Estimated by a model fitted to DFT

According to ML-HSE06, the (Mg(Si)–Sb(C)) defect complex in 4H-SiC has an E_b for (Mg(Si)-Sb(C))^•• formed from Mg(Si)^• + Sb(C)^• (energy cost of separating the pair) of 1.75 eV.
According to ML-HSE06, the (Y(Al)–Zr(Al)) defect complex in theta-Al2O3 in C2/m, no. 12 has an E_b for neutral defects (energy cost of separating the pair) of 0.26 eV.
According to ML-HSE06, the (C(i)–O(i)) defect complex in alpha-quartz SiO2 has an E_b for (C(i)-O(i))^× formed from C(i)^× + O(i)^× (energy cost of separating the pair) of 4.18 eV.
At the ML-predicted HSE06 level, Sc on the Hf site paired with an interstitial vanadium atom in monoclinic HfO2 in P21/c, no. 14 shows an E_b for (Sc(Hf)-vanadium(i))^× formed from Sc(Hf)′ + vanadium(i)^• (energy cost of separating the pair) of 0.58 eV.
At the ML-HSE06 level, the (Ta(Zr)–Fe(i)) defect complex in monoclinic ZrO2 shows an E_b for (Ta(Zr)-Fe(i))^•••• formed from Ta(Zr)^• + Fe(i)^••• (energy cost of separating the pair) of -0.49 eV.
According to ML-predicted HSE06, the (Ag(Si)–N(i)) defect complex in Si has an E_b for (Ag(Si)-N(i))^× formed from Ag(Si)^× + N(i)^× (energy cost of separating the pair) of 1.45 eV.